Estimated by a model fitted to DFT

We ran ML-predicted HSE06 on Sn on Al's site next to Zr on Al's site in α-Al2O3 (remark: shallow levels aren't counted) and found that its ε(-1/-2) referenced to the valence band edge is 7.46 eV. When interstitial Cr next to interstitial vanadium (V, which isn't a vacancy) in 3C-SiC (F-43m) is calculated with estimated DFT-HSE06, the complex binding energy for (Crᵢ–vanadiumᵢ) (q = 0) from Crᵢ (q = 0) + vanadiumᵢ (q = 0) (isolated defects minus complex) is 1.6 eV. We ran surrogate HSE06 on the La_Hf-F_i complex in HfO2 (Pca21) and found that its neutral binding energy is 1.44 eV. When the W_Zr-Mn_i complex in baddeleyite (ZrO2) is calculated with ML-HSE06, the binding energy (positive if they attract) (between neutral defects) is 0.53 eV. We ran estimated HSE06 on the first-neighbour pair formed by O at an interstitial site and a single Co interstitial in diamond cubic Si (Fd-3m) and found that its binding energy when E_F lies at the valence band's top is 0.41 eV.